Predictions of a model fitted to DFT for known or invented materials

ML-HSE06 run on F6 Hg2 U1 (P3̄1m) finished: estimated band-gap energy = 0.00 eV
ML-r2SCAN+rVV10 run on ScSb(100)/Zr₅Si₃(101̄0) junction (remark: this method failed a lab check) finished: separation work = 2.29 J/m2
ML-r²SCAN run on Ca2 Nb1 O6 Y1 (Pba2) finished: total (electronic + ionic) dielectric constant = 26.8
ML-RPBE run on Mg2 Mn1 Pt2 Rh2 (101̄7) (R3̄m) finished: energy of chlorine adsorption with the revised Perdew–Burke–Ernzerhof (RPBE) functional = -1.31 eV
ML-r²SCAN run on Nd10 S19 (P4₂/n) finished: effective mass of electrons = 0.38 m_0
ML-r2SCAN and r2SCAN+rVV10 run on Ra2 S4 Zr1 (I4/mmm) finished: high-frequency dielectric constant = 6.38
ML-r²SCAN run on amorphous Si93Mg7 oxide (remark: a learned potential made the glass) finished: formation energy per atom = -2.91 eV per atom
ML-r2SCAN with hybrid band edges run on amorphous Sn₀.₆Hf₀.₄O₂/GaAs insulator-semiconductor interface (remark: a learned potential made the glass; this method failed a lab check) finished: conduction band discontinuity (barrier for electrons) = -0.16 eV
ML-HSE06 run on Bi4 Cd1 Cs6 Cu3 Rb2 (P1̄) finished: estimated band-gap energy = 1.06 eV
ML-r²SCAN run on Ba2(SO4)2·H2O (P3121) finished: hole eff. mass = 13.2 m_0
ML-r²SCAN run on Ag1 Bi1 S2 (P6₃mc) finished: high-frequency dielectric constant = 11.9
ML-HSE06 run on As1 Ta1 W1 (F4̄3m) finished: estimated band-gap energy = 0.00 eV
ML-r²SCAN run on Ge1 H1 Nb1 (Fm3̄m) finished: bulk elastic modulus = 159 GPa
ML-r²SCAN run on Si1 Ti2 Zn3 (202̄3) (P6₃/mmc) finished: E_surf = 1.80 J/m2
an ML model of a learned potential run on a-Te₀.₅₉Se₀.₂₇Si₀.₁₄ finished: density (d) = 4.74 g cm⁻³
ML-r2SCAN+rVV10 with HSE06 band edges run on tetragonal MoO₂(001)/B(101̄1), coincidence cell 2 (remark: this method failed a lab check) finished: Schottky barrier to the conduction band = 1.89 eV
ML-HSE06 run on Ga1 Ge3 La9 S21 (R3) finished: estimated band-gap energy = 2.90 eV
ML-HSE06 run on Mn1 Se2 Zn1 (P3m1) finished: high-frequency dielectric constant = 5.71
ML-r2SCAN+rVV10 run on ZnCN₂(100)/Pt₂Si(101) junction (remark: this method failed a lab check) finished: separation work = 0.96 J/m2
ML-r²SCAN run on H6 Mg1 Na1 Rh1 (R3m) finished: modulus of rigidity = 27.6 GPa
ML-HSE06 run on Ca4Te3Br2 (I-4m2) finished: estimated band-gap energy = 3.02 eV
ML-r2SCAN+rVV10 run on amorphous Pd62Al38 oxide (remark: a learned potential made the glass) finished: mass per unit volume = 5.17 g cm⁻³
ML-HSE06 + spin-orbit coupling run on InP/In0.625Ga0.375As on InAs(001) (remark: this method failed a lab check) finished: conduction band offset ΔE_c (positive if lower in InP) = -0.43 eV
ML-r²SCAN run on Ag1 K1 La1 O5 Ta1 (C2/c) finished: high-frequency dielectric constant = 3.89